Properties predicted by machine learning for materials that may not exist:

When In3NSc3 (Fd-3m, #227) is calculated with ML-DFT (r2SCAN), the widest phonon gap is 93 cm-1.